| Compound | Symmetry | Case | Functional | Result |
|---|---|---|---|---|
| AgInGeSe4 | I-4 | - | ML-r²SCAN | shear wave velocity 1.70 km s⁻¹ |
| triclinic Al2BiCu6MgZn5 | No. 1 | - | ML-r²SCAN | E_coh with spin-orbit coupling 2.83 eV atom⁻¹ |
| double perovskite Ca2MgO6Te | - | T = 300 K | ML-r²SCAN | polycrystalline lattice thermal conductivity (100 nm grain size) 4.11 W/mK |
| orthorhombic CuPtS3Sb | No. 19 | - | ML-r²SCAN | ε0 − ε∞ 5.5 |